Compound & Functional & Remark & Ideal work of separation with unrelaxed surfaces [J m-2] \\
\hline
ZrTc/a-ZrO$_{2}$ & ML-r2SCAN & a learned potential made the glass & 3.80 \\
BiNi/a-Al$_{2}$O$_{3}$, with 4.5 interfacial O atoms per nm² & ML-r2SCAN & a learned potential made the glass & 1.47 \\